Wherever a method is named below, the value is a machine-learned estimate of what it would give, not a calculation or measurement. Some random noise has been added.

[ML-estimated r2SCAN+rVV10] The relaxed separation energy per unit area for the Pt(001)-on-In2O3(0001) (corundum structure) interface carrying a sheet density of 3.2e14 Al atoms per cm² (remark: this method failed a lab check: a work of adhesion's change between two substrates) is about 3.1 J/m².
The predicted trap binding energy (last interstitial only, all species neutral, positive if trapped) for the defect in diamond cubic Si (Fd-3m) made by adding an interstitial C atom to the Sn4V cluster, using ML-estimated HSE06, is 3.5 eV.
What does ML-estimated r2SCAN give for the segregation energy per atom (most stable interface position minus a position inside the semiconductor) of interstitial H at the interface that Ge(111) forms with Na (remark: an idealized interface)? -1.7 eV.
The ML-estimated r2SCAN functional places the relaxed separation work for an overlayer of La(111) on TiN(001) (rock salt type) with 8.4e14 atoms/cm² of N at the buried interface (remark: not checked against measurements) at about 0.4 J/m².
As for Ag(001) on VC(001) (rock salt type) with S at 0.50 monolayer coverage between them (remark: this method has passed no lab check, and failed one on pairs that react), the relaxed film-substrate work of separation with ML-estimated r2SCAN+rVV10 comes out at 0.9 J/m².
For Au(111) on ZrO2(001) (baddeleyite structure) with S at an areal density of 4.3 nm^-2 between them (remark: not checked against measurements), the ML-estimated r2SCAN work of adhesion (energy per area to part the interface into relaxed surfaces, leaving the impurity where the energy is lower) is about 0.07 J/m².
Evaluating the E_bind for neutral defects (positive = bound) for C on N's site next to Mg on B's site in h-BN (P63/mmc) with ML-estimated HSE06 gives 0.4 eV.
The table lists the ML-estimated HSE06 E_bind (positive if bound) for neutral defects for a complex of a lithium-for-aluminum substitution and a niobium interstitial defect in 2H-AlN as 9.6 eV.
Within the ML-estimated HSE06 approximation, the binding energy (neutral defects, isolated defects minus complex) for a vanadium interstitial defect adjacent to a molybdenum interstitial defect in germanium takes the value 1.4 eV.
The ML-estimated HSE06 number for the association energy for neutral defects (energy cost of separating the pair) of gallium at the copper position next to zinc at the copper position in cuprite dicopper oxide is about 0.81 eV.
For the binding energy (positive if they attract) (between neutral defects) for a Ti–Nb defect pair (Ti_{i}–Nb_{i}) in 4H-carborundum, the ML-estimated HSE06 value is 2.4 eV.
In ML-estimated HSE06, the complex binding energy for neutral pair from neutral constituents (positive if bound) associated with P on N's site next to Sb on N's site in wurtzite GaN (P63mc) is 0.52 eV.
We report the ML-estimated r2SCAN+rVV10 interfacial work of separation for an overlayer of Sb(0001) on Re-terminated ReB2(0001) (rhenium diboride type) with an amount of F equivalent to 1.14 ML at the buried interface (remark: this method has passed no lab check, and failed one on pairs that react) as about 1.1 J/m².
Question: For a Nb–Au defect pair (Nb(Be)–Au(i)) in wurtzite BeO, what is the Eb for neutral defects (positive = bound) in ML-estimated HSE06? Answer: 2.52 eV.
In ML-estimated r2SCAN, the work of adhesion (energy per area to part the interface into relaxed surfaces, leaving the impurity where the energy is lower) associated with the Au(111)/Mo-terminated MoB2(0001) (rhombohedral MoB2 type) junction incorporating Al at an areal density of 9.1 nm^-2 (remark: not checked against measurements) is 3.19 J/m².
